Neural-network predictions for known or invented materials (not calculations):

- SiO2-TiO2 glass (molar ratio 66:34): ML-r2SCAN meta-GGA (remark: a learned potential made the glass) formation energy -2.94 eV/atom
- CsInO2 [R-3m]: ML-r2SCANh energy of formation -1.64 eV/atom
- NaO3V(001) [Pbcn]: ML-r2SCAN+U surface energy 0.38 J/m2
- orthorhombic PtGe (001) contact on cubic ZnGa2O4 (100): ML-r2SCAN+rVV10 with HSE06 band edges (remark: this method failed a lab check) electron barrier 0.77 eV
- In2O3–SnO2–Ga2O3–ZnO glass (46.9 mol% In2O3, 33.8 mol% SnO2, 6.9 mol% Ga2O3, 12.3 mol% ZnO): ML-r2SCAN+rVV10 (remark: a learned potential made the glass) formation energy -1.78 eV/atom
- cubic Rh (100) grown on tetragonal TeO2 (100): ML-r2SCAN+rVV10 (remark: this method failed a lab check) work of separation 1.45 J/m²
- K3P2Sc(110) [Pbcn]: ML-r2SCAN meta-GGA surface energy 0.38 J/m2
- PbS [Fm-3m], interstitial hydrogen atom: an ML model of the study of a defect (r2SCAN+rVV10, against HSE06's band edges) (remark: further charges may be stable) defect's formation energy in mid-gap, under the growth that favours it 1.58 eV
- PtGeF6 [Fm-3m]: ML-r2SCAN meta-GGA mean electron mass 1.02 m_e
- As2MgO4(110) [P42/mbc]: ML-r2SCAN+U ionization energy 6.39 eV
- GdY3S6 [C2]: ML-r2SCAN meta-GGA hole mass 1.02 m_e
- AlMn2O9Sr3 [P-3m1]: ML-r2SCAN+U estimated band gap 0.00 eV
- BaPt2Ga [Pmmn], (001) surface: ML-r2SCAN meta-GGA work function 1.74 eV
- Li3N3Sr2Zn [I-42m]: ML-r2SCAN meta-GGA estimated band gap 1.28 eV
- Cr3Si/H-terminated diamond (110) metal-semiconductor junction: ML-r2SCAN meta-GGA interface energy 1.93 J/m²
- orthorhombic SrBi2Ta2O9 (100) covered by tetragonal AlInAs2 (001) [zincblende (100)]: ML-r2SCAN+rVV10 with HSE06 band edges valence offset (film less substrate) 2.72 eV
- GdMnFeO5 [Pbam]: ML-r2SCAN+U (remark: without LO-TO splitting) top optical phonon 732 cm-1
- W (110) bonded to Zr-terminated CaZrO3 (010): ML-r2SCAN+rVV10 (remark: this method failed a lab check) work of separation 1.98 J/m²
- AgCaInTe3 [I-42d]: ML-r2SCAN+rVV10 estimated band gap 1.48 eV
- As2CaH4O4 [R3]: ML-HSE06 hybrid DFT electronic permittivity 2.64
- Ama2 Sr2GeSe4(010) on F-43m GaAs(110): ML-r2SCAN+rVV10 with HSE06 band edges valence offset (film less substrate) -1.01 eV
- crystalline VWN2 on amorphous HfO2: ML-r2SCAN meta-GGA (remark: a learned potential made the glass) unrelaxed work of separation 2.26 J/m²
- Sb [R-3m], isolated Ba solute atom: ML-r2SCAN+rVV10 heat of solution from its element -1.11 eV
- Y3NbCu5GeO12 [C222]: ML-r2SCAN+U mean electron mass 1.50 m_e